Task: estimate the ML-r2SCAN result for monoclinic VNaCs₂O₄ in P2₁/m (remark: without LO-TO splitting).
Answer: ω_max(Γ) 858 cm⁻¹

Q: What does ML-r2SCAN+U+rVV10 give for rhombohedral FeGa₂F₈ in R3̄m (remark: without LO-TO splitting)?
A: The ω_max(Γ) is 665 cm⁻¹.

Task: estimate the ML-r2SCAN+U result for tetragonal Au₂Cu₂O₅ in I4₁/a (remark: without LO-TO splitting).
Answer: ω_max(Γ) 645 cm⁻¹

Task: estimate the ML-r2SCANh result for monoclinic W₄Cd₄Li₂GeO₁₆F₆ in C2/m (remark: without LO-TO splitting).
Answer: ω_max(Γ) 977 cm⁻¹

Q: What does ML-r2SCANh give for monoclinic Cu₅In₂TaO₇ in C2/c (remark: without LO-TO splitting)?
A: The ω_max(Γ) is 812 cm⁻¹.

Task: estimate the ML-r2SCAN result for hexagonal La₂Se₂S in P6₃/mmc (remark: without LO-TO splitting).
Answer: ω_max(Γ) 263 cm⁻¹

Q: What does ML-r2SCAN give for SrHgSi2As4 in I-4 (remark: without LO-TO splitting)?
A: The ω_max(Γ) is 395 cm⁻¹.

Task: estimate the ML-r2SCAN+U result for orthorhombic MnLiCs₂F₆ in Immm (remark: without LO-TO splitting).
Answer: ω_max(Γ) 565 cm⁻¹